Surrogate-model predictions

ZrGe(001) [Pnma] on top of Ti2O(01-11) [P-3m1] | ML-predicted r2SCAN+rVV10 | work of separation 2.62 J/m²
Cu3Au(111)/LaAlO3(10−10) stack | ML-predicted r2SCAN+rVV10 (remark: this method failed a lab check: a work of adhesion's change between two substrates) | work of separation 0.88 J/m²
Fd-3m LuIr2(110) on P-31m BaSb2O6(10-11) | ML-predicted r2SCAN+rVV10 (remark: this method failed a lab check: work of separation) | work of separation 2.53 J/m²
NbN(10-10) [P-6m2] on top of RbHoSe2(10-14) [R-3m] | ML-predicted r2SCAN+rVV10 (remark: this method failed a lab check: work of separation) | work of separation 0.56 J/m²